Within ML-r2SCAN+rVV10 with HSE06 band edges, I4/mcm RbN3(101) on Fd-3m C(100) is found to have a conduction band lineup (RbN3 measured from C) of -0.73 eV.
the ScCl3(0001) [R-3]/Te2SO7(010) [Pmn21] heterointerface was studied in ML-r2SCAN+rVV10 with HSE06 band edges, where its conduction band lineup (ScCl3 measured from Te2SO7) equals 1.10 eV.
the BiNbO4(110) [Pnna]/Ca3WO6(010) [P21/c] heterointerface was studied in ML-r2SCAN+rVV10 with HSE06 band edges, where its conduction band lineup (BiNbO4 measured from Ca3WO6) equals -0.20 eV.
the Sr3SiO5(101) [P4/ncc]/Cu2CdSnTe4(001) [I-42m] heterointerface was studied in ML-r2SCAN+rVV10 with HSE06 band edges, where its conduction band lineup (Sr3SiO5 measured from Cu2CdSnTe4) equals 3.05 eV.
the KBiS2(10-14) [R-3m]/GeAsSe(001) [Pnna] heterointerface, coincidence cell 2 was studied in ML-r2SCAN+rVV10 with HSE06 band edges, where its conduction band lineup (KBiS2 measured from GeAsSe) equals 0.13 eV.
Within ML-r2SCAN+rVV10 with HSE06 band edges, the PrNbO4(22-1) [C2/c]/AgCd2GaO4(010) [Pmn21] heterointerface (remark: 4f levels left out) is found to have a conduction band lineup (PrNbO4 measured from AgCd2GaO4) of 3.05 eV.
Within ML-r2SCAN+rVV10 with HSE06 band edges, the SrCuAs(0001) [P63/mmc]/ZnS(110) [F-43m] heterointerface is found to have a conduction band lineup (SrCuAs measured from ZnS) of 0.20 eV.
Within ML-r2SCAN+rVV10 with HSE06 band edges, the Si(100) [Fd-3m]/AlGaAs2(001) [P-4m2] [zincblende (100)] heterointerface is found to have a conduction band lineup (Si measured from AlGaAs2) of -0.31 eV.
Within ML-r2SCAN+rVV10 with HSE06 band edges, the InP(110) [F-43m]/AlAsO4(01-12) [P3121] heterointerface is found to have a conduction band lineup (InP measured from AlAsO4) of -1.49 eV.
the XeF2(101) [I4/mmm]/BeTe(100) [F-43m] heterointerface was studied in ML-r2SCAN+rVV10 with HSE06 band edges, where its conduction band lineup (XeF2 measured from BeTe) equals -0.75 eV.
Within ML-r2SCAN+rVV10 with HSE06 band edges, the Ca2Nb2O7(110) [Fd-3m]/BiAlO3(11-20) [R3c] heterointerface is found to have a conduction band lineup (Ca2Nb2O7 measured from BiAlO3) of -0.05 eV.
P-3m1 MgCl2(0001) on I4/mmm Bi2O2Se(101), fit 2 was studied in ML-r2SCAN+rVV10 with HSE06 band edges, where its conduction band lineup (MgCl2 measured from Bi2O2Se) equals 1.88 eV.
the In2Ge2O7(010) [C2/m]/BaTe2(101) [I4/mcm] heterointerface, coincidence cell 2 was studied in ML-r2SCAN+rVV10 with HSE06 band edges, where its conduction band lineup (In2Ge2O7 measured from BaTe2) equals -0.54 eV.
the PtF4(010) [Fdd2]/BaAgSb(0001) [P63/mmc] heterointerface was studied in ML-r2SCAN+rVV10 with HSE06 band edges, where its conduction band lineup (PtF4 measured from BaAgSb) equals 0.49 eV.
Within ML-r2SCAN+rVV10 with HSE06 band edges, Fm-3m CdO(100) on P63/mmc AgAlO2(11-20) is found to have a conduction band lineup (CdO measured from AgAlO2) of -2.47 eV.
Within ML-r2SCAN+rVV10 with HSE06 band edges, the Ca3SnO(110) [Pm-3m]/CuInS2(110) [I-42d] heterointerface is found to have a conduction band lineup (Ca3SnO measured from CuInS2) of 0.48 eV.